Machine-learning estimates, not calculations

Mobile interstitial Ta [+1] in BeO (wurtzite) was studied in ML-predicted r2SCAN, where its kinetic barrier to long-range diffusion equals 1.54 eV.
The 0 state of mobile interstitial Ru in monoclinic ZrO2 was studied in ML-r2SCAN, where its activation energy for migration equals 2.51 eV.
Within ML-predicted HSE06, S(Se) diffusing via V(Se) carrying total charge +2 in ZnSe (F-43m) (zinc-blende) is found to have an energy barrier for diffusion (excluding formation) of 1.57 eV.
Within ML-estimated r2SCAN, the +3 state of interstitial N atoms in HfO2 (P21/c) (monoclinic) is found to have a migration energy of 1.87 eV.
Ca_i [+2] in SiC (F-43m) (3C) was studied in ML-estimated r2SCAN, where its migration enthalpy equals 2.24 eV.
Ti on interstitial sites [+2] in Si (diamond-cubic) was studied in surrogate r2SCAN, where its rate-limiting migration barrier equals 1.48 eV.
Interstitial tantalum diffusion in HfSiO4 (I41/amd) (zircon-type, charge +4) was studied in ML-HSE06, where its diffusion barrier equals 0.89 eV.
The interstitial Cr atom [+3] in ZnTe (zinc-blende) was studied in ML-r2SCAN, where its energy barrier for diffusion (excluding formation) equals 1.15 eV.
Interstitial Hf atoms in the +2 charge state in zinc-blende BAs was studied in estimated r2SCAN, where its migration barrier equals 2.39 eV.